Estimates, from a fitted model

Each compound, then its ML-estimated highest Γ-point phonon frequency [THz]
BaLaBiO$_4$, 17.9
Co$_{2.48}$Al$_{0.52}$O$_4$, 21.3
NaBi(TeO$_4$)$_2$, 23.8
NdRu16O44, 24.6
Sr$_2$CuSi$_2$S$_7$, 18.3
MnN$_{0.72}$C$_{1.28}$O$_6$, 62.6
Cs$_2$LiSc$_{0.96}$Ce$_{0.04}$F$_6$ (space group Fm$\bar{3}$m, No. 225), 14.9
Ho$_5$Bi$_3$, 4.72
YFe$_{0.49}$Cr$_{0.51}$O$_3$, 20.3
Hf(CrO$_4$)$_2$, 30.4
Li$_2$ZrS$_3$, 11.5
manganese yttrium oxide MnY2O4, 19.0
SrYbSn3, 5.07
CrAsF6, 20.0
BaTeS$_3$ (space group C2, No. 5), 11.3
Al$_2$Ir$_2$O$_7$, 23.7